- NiAl(110)/Nb₂O₅(111) (B-type pentoxide structure) interface: ML-r2SCAN+rVV10 with HSE06 band edges electron barrier 0.4 eV
- Y₃DyK₂S₈ in P6₃mc, (101̄0) surface plane: ML-r2SCAN+rVV10 (remark: 4f levels left out) ionization energy 4.7 eV